These notes report only estimates from a machine-learned model of what the named methods would give, not calculations or measurements. Some random noise has been added.

The ML-estimated DFT (r2SCAN) prediction for the impurity-modified work of separation of Tl (0001) on Ga2O3 (100) (β-gallia type) with 8.5 atoms/nm² of phosphorus trapped beneath the film (remark: not checked against measurements) is about 0.34 J/m^2.
For the SnV cluster in diamond-cubic Ge (Fd-3m) after capturing the Pd_i defect (remark: all defects neutral), the incremental interstitial binding energy at the ML-estimated hybrid DFT (HSE06) level of theory is 2.64 eV.
According to ML-estimated DFT (r2SCAN), the segregation energy for one tungsten atom in an interstitial position placed at the ZrSi2 (C49)-on-SiGe (001) interface (remark: an idealized interface) equals -1.6 eV.
Modelling a layer of Pb (001) on a substrate of caesium chloride-type RuSi (110) with boron at a dose of 4.9e14 cm^-2 sandwiched between them (remark: not checked against measurements) with ML-estimated DFT (r2SCAN), one finds that the relaxed work of adhesion is 1.0 J/m^2.
ML-estimated DFT (r2SCAN) predicts the segregation energy (best interface site versus semiconductor bulk, negative values favour pile-up) for CaGe on SiGe (001) with one zirconium atom in an interstitial position at the interface (remark: an idealized interface) to be -0.78 eV.
In the ML-estimated DFT (r2SCAN) description of the Ga_Si substitutional defect at the boundary between Si (111) and a film of PdCu3 (relaxed from COD 5910109) (remark: an idealized interface), the best-site segregation energy (interface minus semiconductor interior) is -0.8 eV.
Estimated trap binding energy (last interstitial only, all species neutral, positive if trapped) for platinum at an interstitial site added to the dopant-decorated vacancy N3V in diamond-cubic Ge (ML-estimated hybrid DFT (HSE06)): 1.8 eV.
In the case of the Zn$_\text{Si}$–Al$_\text{i}$ pair in Si (elemental silicon), the E$_{bind}$ for neutral pair from neutral constituents (energy released on pairing) from ML-estimated hybrid DFT (HSE06) is 2.8 eV.
The ML-estimated DFT (r2SCAN) functional places the best-site segregation energy (interface minus semiconductor interior) for zinc at an interstitial site at an interface site in the NbGe2/Si (110) stack (remark: an idealized interface) at -2.2 eV.
The value we adopt for the ML-estimated DFT (r2SCAN) interface segregation energy of zinc substituting for Si placed at the Ba0.8La0.2O1.1-on-Si (001) interface (remark: an idealized interface; a learned potential made the glass) is about -0.56 eV.
The ML-estimated hybrid DFT (HSE06) prediction for the binding energy (positive if they attract) (between neutral defects) of interstitial Mn complexed with a Cd substitutional on Ge in zinc-blende Si0.5Ge0.5 (an ordered alloy) is 1.95 eV.
The value we adopt for the ML-estimated hybrid DFT (HSE06) pairing energy for neutral pair from neutral constituents (energy cost of separating the pair) of the Zn-In pair (Zn$_{\mathrm{i}}$–In$_{\mathrm{Ge}}$) in diamond-cubic germanium is 1.14 eV.
In this work, the segregation energy for the CoAl/Si (001) interface with an interstitial nitrogen atom (remark: an idealized interface) at the ML-estimated DFT (r2SCAN) level is -3.7 eV.
Applied to a film of Sn (100) on Si3N4 (0001) (β-silicon nitride type) with titanium impurities at 3.3e14 cm⁻² at the interface (remark: this method failed its lab check), ML-estimated r2SCAN+rVV10 gives the relaxed film-substrate work of separation as about 1.3 J/m^2.
The ML-estimated DFT (r2SCAN) prediction for the dopant segregation energy (best interface site relative to the semiconductor interior, negative if the interface is preferred) of one tin atom in place of a host Si atom at the Si (110) face beneath a layer of Zr3Cu4Si2 (remark: an idealized interface) is about -0.81 eV.
For the Pd_i defect at the plane of contact between La2O3 and Ge (001) (remark: an idealized interface; a learned potential made the glass), the segregation energy (dopant energy at the best interface site minus that inside the semiconductor) at the ML-estimated DFT (r2SCAN) level of theory is -0.55 eV.
ML-estimated hybrid DFT (HSE06) trapping energy (energy released when the neutral cluster binds one more neutral interstitial) for a vacancy whose nearest neighbours include two S in diamond-cubic Ge (Fd-3m) after capturing an interstitial copper atom: about 3.11 eV.
